# Machine-learning estimates for materials that may not exist (not calculations)

Compound  Space group  Theory  Longitudinal wave speed cL [km/s]
lead scandium zirconium oxide (Pb₂ScZrO₆)  Fm3̄m  ML-r²SCAN  5.67
TaNi₃Sn₉ intermetallic  R32  ML-r²SCAN  3.84
Ca₂YMg₂Ga₃Co₄B₃  Cmmm  ML-r²SCAN  5.95
YNbSi2  Cmcm  ML-r²SCAN  6.72